ML-r2SCAN meta-GGA predicts that amorphous Si50Hf46Mo4 oxynitride with 39% N (remark: a learned potential made the glass) has a static dielectric constant of 13.1. an ML model of the study of a defect (r2SCAN, against HSE06's band edges, with one trapped carrier's self-interaction removed) predicts that a N_O center in LiBi3IrO7 (space group P6_3, #173) (remark: further charges may be stable) has a defect's formation energy in mid-gap, under the growth that favours it of 2.64 eV.